# Properties predicted by machine learning for known or invented materials (not calculations)

Formula	Functional	Result
β-SiB3(100) grown on trirutile-type MgTa2O6(100)	ML-r2SCAN+rVV10 with HSE06 band edges	ΔEc (SiB3 relative to MgTa2O6) 0.5 eV
tetragonal PdS(110) grown on tetragonal ThOTe(001)	ML-r2SCAN+rVV10 with HSE06 band edges	ΔEc (PdS relative to ThOTe) -0.2 eV
monoclinic SrGeO3(10-1) grown on rhombohedral Cs2O(0001), lattice match 2	ML-r2SCAN+rVV10 with HSE06 band edges	ΔEc (SrGeO3 relative to Cs2O) -1.6 eV
Pbam PbZrO3(001) on I4mm Pb2ZrTiO6(110) [perovskite (100)]	ML-r2SCAN+rVV10 with HSE06 band edges	ΔEc (PbZrO3 relative to Pb2ZrTiO6) 0.0 eV
cubic ZnTe(110) grown on cubic BaO(100)	ML-r2SCAN+rVV10 with HSE06 band edges	ΔEc (ZnTe relative to BaO) -0.7 eV
cubic BAs(110) grown on rhombohedral BaTiF6(01-12)	ML-r2SCAN+rVV10 with HSE06 band edges	ΔEc (BAs relative to BaTiF6) 0.8 eV
F-43m BeTe(110) on F-43m InP(100)	ML-r2SCAN+rVV10 with HSE06 band edges	ΔEc (BeTe relative to InP) 1.2 eV
P-43m Cu3NbSe4(110) on P-4m2 AlGaAs2(001) [zincblende (100)]	ML-r2SCAN+rVV10 with HSE06 band edges	ΔEc (Cu3NbSe4 relative to AlGaAs2) -0.2 eV